Machine-learning estimates, not calculations

{"formula": "Gd3BiO3(001) [C2/m] with an InTe(111) [Fm-3m] overlayer", "xc": "ML-predicted r²SCAN+rVV10", "remark": "this method failed a lab check: work of separation", "separation work [J/m²]": 0.73}
{"formula": "Sb(0001) on Li3PO4(110) (lithiophosphate structure)", "xc": "ML-predicted r²SCAN+rVV10", "remark": "this method failed a lab check: a work of adhesion's change between two substrates", "ideal work of separation (W_sep) [J/m²]": 0.24}
{"formula": "Sb2Te2Se(0001) [R-3m] with a BiPO4(10-10) [P3_121] overlayer", "xc": "ML-predicted r²SCAN+rVV10", "separation work [J/m²]": 0.16}
{"formula": "La2O3(0001) [P-3m1] with a Zr5Si3(0001) [P6_3/mcm] overlayer", "xc": "ML-predicted r²SCAN+rVV10", "remark": "this method failed a lab check: work of separation", "separation work [J/m²]": 1.81}
{"formula": "Nd2O3(0001) [P-3m1] with a BaAl2O4(0001) [P6_322] overlayer", "xc": "ML-predicted r²SCAN+rVV10", "separation work [J/m²]": 1.72}
{"formula": "Sr2Nb2O7(010) [Cmc2_1] with a ScRh3(100) [Pm-3m] overlayer", "xc": "ML-predicted r²SCAN+rVV10", "remark": "this method failed a lab check: work of separation", "separation work [J/m²]": 1.51}
{"formula": "ScPt3(100) [Pm-3m] with a Cu(100) [Fm-3m] overlayer", "xc": "ML-predicted r²SCAN+rVV10", "separation work [J/m²]": 3.6}
{"formula": "I-42d CuAlS2(110) on R-3 MnTiO3(10-14)", "xc": "ML-predicted r²SCAN+rVV10", "separation work [J/m²]": 1.23}
{"formula": "interface between Ca(001) and YPO4(100)", "xc": "ML-predicted r²SCAN+rVV10", "remark": "this method failed a lab check: a work of adhesion's change between two substrates", "ideal work of separation (W_sep) [J/m²]": 0.97}
{"formula": "interface between Os(0001) and C49-type TiSi2(010)", "xc": "ML-predicted r²SCAN+rVV10", "remark": "this method has passed no lab check, and failed one on pairs that react", "ideal work of separation (W_sep) [J/m²]": 4.54}
{"formula": "P4/mmm FePd(001) on P42/nmc ZrO2(001)", "xc": "ML-predicted r²SCAN+rVV10", "remark": "this method failed a lab check: work of separation", "separation work [J/m²]": 2.17}
{"formula": "interface between Sc(0001) and BaWO4(101)", "xc": "ML-predicted r²SCAN+rVV10", "remark": "this method failed a lab check: a work of adhesion's change between two substrates", "ideal work of separation (W_sep) [J/m²]": 1.05}
{"formula": "AuBr(001) [P4_2/ncm] with a Ta2C(0001) [P-3m1] overlayer", "xc": "ML-predicted r²SCAN+rVV10", "remark": "this method failed a lab check: work of separation", "separation work [J/m²]": 1.82}
{"formula": "Ba2ZnAs2(110) [Ibam] with a MgCN2(01-12) [R-3m] overlayer", "xc": "ML-predicted r²SCAN+rVV10", "separation work [J/m²]": 0.38}
{"formula": "P6/mmm YB2(10-10) on P42/nmc Nb4O5(201)", "xc": "ML-predicted r²SCAN+rVV10", "separation work [J/m²]": 3.07}
{"formula": "Fm-3m Li2Te(111) on R-3m RbLuSe2(11-20)", "xc": "ML-predicted r²SCAN+rVV10", "separation work [J/m²]": 0.46}
{"formula": "I41md NbAs(001) on P63mc CdS(11-20)", "xc": "ML-predicted r²SCAN+rVV10", "remark": "this method failed a lab check: work of separation", "separation work [J/m²]": 2.32}
{"formula": "CuBSe2(110) [I-42d] with a NiCl2(0001) [R-3m] overlayer", "xc": "ML-predicted r²SCAN+rVV10", "separation work [J/m²]": 0.24}
{"formula": "Sr2Sn(001) [Pnma] with a HfGe2(010) [Cmcm] overlayer", "xc": "ML-predicted r²SCAN+rVV10", "remark": "this method failed a lab check: work of separation", "separation work [J/m²]": 1.5}
{"formula": "Sn(100) [I4_1/amd] with a Fe3Al2Si4(001) [Cmcm] overlayer", "xc": "ML-predicted r²SCAN+rVV10", "separation work [J/m²]": 2.24}
{"formula": "Sr2Ru3O10(10-1) [C2/m] with a Cu(100) [Fm-3m] overlayer", "xc": "ML-predicted r²SCAN+rVV10", "separation work [J/m²]": 2.23}
{"formula": "TaN(100) [Fm-3m] with a Li(110) [Im-3m] overlayer", "xc": "ML-predicted r²SCAN+rVV10", "separation work [J/m²]": 1.66}
{"formula": "Pnma Ir2Si(010) on Fm-3m Rh2P(110)", "xc": "ML-predicted r²SCAN+rVV10", "separation work [J/m²]": 3.85}
{"formula": "Mo3Ge(111) [Pm-3n] with an Ag2F(01-11) [P-3m1] overlayer", "xc": "ML-predicted r²SCAN+rVV10", "separation work [J/m²]": 2.78}